Approximate values from a learned model for materials that may not exist (not simulated directly):

ML-r²SCAN+rVV10 gives Ni2In3(10-10) [P-3m1] deposited on Cr3C2(001) [Pnma] (remark: this method failed a lab check) a work of interfacial separation of 3.10 J m-2. ML-r²SCAN+rVV10 with HSE06 band edges predicts that a Sr2Ta2O7(010) [Cmcm]/NaHF2(01-12) [R-3m] heterostructure has a hole barrier from Sr2Ta2O7 into NaHF2 of 2.72 eV. ML-DFT (r2SCAN) gives CeSi3O8 (Pm-3m) an elastic shear modulus of 72 GPa. ML-r²SCAN with HSE06 band edges predicts that Cu substituting for Mg (Cu_Mg) in MgS (Fm-3m) (remark: further charges may be stable) has a (0/-1) defect level above the top of the valence band of 1.69 eV. ML-r²SCAN+U+rVV10 predicts that RbGe3Te3Mo3Cl25 (P-62m) has an electron effective mass of 4.1 mₑ. ML-DFT (r2SCAN) predicts that Y2Pd4Sn3Si (P-4m2) has an estimated band gap of 0.00 eV. ML-hybrid DFT (HSE06) predicts that melt-quenched amorphous La2O3–SiO2 (49.3 mol% La2O3, 50.7 mol% SiO2) (remark: a learned potential made the glass) has an estimated bandgap with tail states of 5.41 eV. ML-r²SCAN+rVV10 gives Au(001) on SrF2(110) (fluorite structure) (remark: this method failed a lab check) a work of separation (WoS) of 0.46 J m-2.